ML estimates (not simulated directly):

Zn₃Li₅NaS₆ in P31m, No. 157 by ML-r²SCAN+rVV10 and r²SCAN → stiffness coefficient c12 35 GPa
Am2Si2O7 in P21/c by ML-DFT (r2SCAN) → Debye temp. (from avg. phonon frequency) 811 K